Estimates for ideal, clean interfaces

compound; functional; remark; interfacial work of separation [J/m²]
hexagonal Ru2B3 (10-12) on rhombohedral Bi2Se3 (0001); ML-predicted r2SCAN+rVV10; this method failed a lab check: work of separation; 1.08
antifluorite Na2O (111) on fluorite-type HgF2 (111); ML-predicted r2SCAN+rVV10; -; 1.47
orthorhombic LaRh (010) on B2 TiRe (111); ML-predicted r2SCAN+rVV10; -; 2.85
orthorhombic HfSi (210) on A15 Cr3Si (100); ML-predicted r2SCAN+rVV10; -; 3.47
tetragonal TaO2 (100) on cubic SrTl (110); ML-predicted r2SCAN+rVV10; -; 0.94
fcc Pd (111) on cubic NiMnSb (110); ML-predicted r2SCAN+rVV10; -; 3.55
monoclinic Pd7Se2 (001) on β-W (100); ML-predicted r2SCAN+rVV10; -; 4.38
hcp Er (10-10) on α-Ga (001); ML-predicted r2SCAN+rVV10; -; 2.82